# A fitted model's guesses for possibly hypothetical materials (not simulated directly)

Mg2V2CoIrRu2 in P3m1, #156 by ML-r2SCAN meta-GGA => ħω_p 2.17 eV
K2AgAu in Cmcm by ML-r²SCAN+rVV10 => ħω_p 2.48 eV